ML estimates for known or invented materials (not calculations)

We ran ML-r2SCAN on Y2CrCo4Ge3 (P-4m2) and found that its longitudinal sound velocity is 5.2 km s⁻¹.
We ran ML-r2SCAN on Gd3In5O12 (Ia-3d) and found that its longitudinal sound velocity is 5.4 km s⁻¹.